Estimated by a model fitted to DFT

Substitutional P on the O site and Ag on the Ce sublattice side by side in ceria (CeO2) (Fm-3m) was studied in ML-estimated HSE06, where its binding energy (positive if they attract) (Ag_Ce(-1) + P_O(+7) → Ag_Ce–P_O(+6)) equals 2.65 eV. The Li_In-Li_i complex in bixbyite In2O3 (Ia-3) was studied in surrogate HSE06, where its stabilization energy of the pair in Li_In(-1) + Li_i(+1) → Li_In–Li_i(0) equals 1.05 eV. F on Se's site next to Ti on W's site in 2H-WSe2 (P63/mmc) was studied in estimated HSE06, where its binding energy (Fermi level at the conduction band's bottom) equals 0.99 eV. The Ga_Al-Lu_Al complex in theta-Al2O3 was studied in ML-HSE06, where its stabilization energy of the pair in Ga_Al(0) + Lu_Al(+1) → Ga_Al–Lu_Al(+1) equals 0.01 eV. Sb atom at an interstitial site [+1] in Ga2O3 (β-phase) was studied in ML-r2SCAN, where its migration barrier equals 0.55 eV. Within ML-HSE06, P occupying one C site and Co substituting for C side by side in 4H-SiC (remark: shallow levels aren't counted) is found to have a transition level for +2/+1 relative to the VBM of 0.92 eV. The Bi interstitial, q = +3 in TiO2 (anatase) was studied in ML-predicted HSE06, where its migration energy equals 1.53 eV. The nearest-neighbour configuration of the Na-on-B substitution and substitutional Li on the B site in bulk hexagonal BN was studied in ML-HSE06, where its defect-pair binding energy for Li_B(0) + Na_B(0) → Li_B–Na_B(0) equals 3.26 eV. Cl on the O sublattice with Na on the Sc sublattice as its nearest neighbour in C-type Sc2O3 was studied in surrogate HSE06 (remark: shallow levels aren't counted), where its ε(+3/+1) above the valence band maximum equals 0.52 eV. The S_O-Sc_Hf complex in o-HfO2 (Pca21) was studied in surrogate HSE06, where its binding energy (positive if they attract) (between neutral defects) equals 1.34 eV. Vacancy-mediated As_O (V_O partner) [+3] in ZrSiO4 (I41/amd) (zircon-type) was studied in ML-estimated HSE06, where its kinetic barrier to long-range diffusion equals 2.62 eV. Within ML-r2SCAN, Nb in interstitial configuration in the +3 charge state in wurtzite GaN is found to have a diffusion barrier of 1.68 eV. Within estimated r2SCAN, Ti in interstitial configuration carrying total charge +2 in SnO2 (P42/mnm) (rutile) is found to have a migration barrier of 0.67 eV. Mo on interstitial sites [+1] in CaF2 (Fm-3m) (fluorite-type) was studied in estimated r2SCAN, where its hopping barrier for long-range diffusion equals 1.82 eV. The O interstitial next to S at a site normally held by P in zinc-blende GaP was studied in ML-estimated HSE06, where its binding energy of the complex formed via S_P(+1) + O_i(0) + 2 e⁻ → S_P–O_i(-1) equals 0.15 eV. Within ML-estimated r2SCAN, the +5 state of diffusing Sb interstitials in wurtzite BeO is found to have a kinetic barrier to long-range diffusion of 4.07 eV. Within ML-predicted HSE06, the Ag_Zn-Ca_In complex in InGaZnO4 (P2/m) (an ordered alloy) is found to have a binding energy when E_F lies at the valence band's top of 0.07 eV. Within estimated HSE06, B on Ga's site next to K on Ga's site in zinc-blende GaAs (F-43m) is found to have a binding energy (positive if they attract) (B_Ga(0) + K_Ga(0) → B_Ga–K_Ga(0)) of 0.59 eV. Within estimated HSE06, a complex of substitutional C on the B site and Sn at a site normally held by B at nearest-neighbour separation in cubic BAs (F-43m) is found to have a neutral-state association energy of 0.93 eV. Within surrogate HSE06, iron in place of one zinc atom paired with hafnium replacing a zinc atom in zinc-blende ZnSe (F-43m) is found to have a binding energy with the Fermi level at mid-gap of 0.19 eV. Within ML-HSE06, Re on Si's site next to interstitial Li in sinoite (Si2N2O) (remark: shallow levels aren't counted) is found to have an energy of the +2/+1 transition below the conduction band bottom of 4.53 eV. Within estimated HSE06, C on N's site next to Sn on Si's site in β-Si3N4 is found to have a binding energy of the 0 complex of 0.16 eV. Within estimated HSE06, B on Hf's site next to interstitial Cl in hafnon, HfSiO4 is found to have a binding energy (positive if they attract) (B_Hf(-1) + Cl_i(0) → B_Hf–Cl_i(-1)) of 1.93 eV. One F atom in place of a host O atom with K on the Si sublattice as its nearest neighbour in alpha-quartz SiO2 was studied in ML-predicted HSE06, where its fixed-charge binding energy (q = -1) equals 4.57 eV. Within ML-predicted r2SCAN, O hopping via vacancies in ZnTe (F-43m) (zinc-blende, on Te's site, paired with a vacancy of Te, charge +2) is found to have a migration barrier of 1.68 eV. Within ML-estimated HSE06, the La_Ge-V_O complex in α-quartz GeO2 (P3121) is found to have a neutral-state association energy of 2.4 eV. The first-neighbour pair formed by substitutional Ga on the Ge site and the Se-on-Si substitution in zinc-blende SiGe (F-43m) (an ordered alloy) was studied in estimated HSE06, where its binding energy (positive if they attract) (Ga_Ge(-1) + Se_Si(+2) → Ga_Ge–Se_Si(+1)) equals 1.09 eV. An extra, interstitial Co atom beside Ta replacing a Si atom in diamond cubic Si (Fd-3m) was studied in ML-estimated HSE06, where its stabilization energy of the pair in Ta_Si(0) + Co_i(0) → Ta_Si–Co_i(0) equals 0.59 eV. A complex of a La_Zn substitution and a V_Zn vacancy in cubic ZnS was studied in ML-HSE06, where its complex binding energy with E_F at the conduction band's bottom equals 1.19 eV. One Mg atom in place of a host C atom with one F atom in an interstitial position as its nearest neighbour in C (Fd-3m) was studied in ML-predicted HSE06, where its energy lowering upon pairing, Mg_C(-2) + F_i(-1) → Mg_C–F_i(-3) equals -1.09 eV. A V_O vacancy paired with a V_Zr vacancy in m-ZrO2 was studied in ML-predicted HSE06, where its pair binding energy for a Fermi level at mid-gap equals 3.08 eV.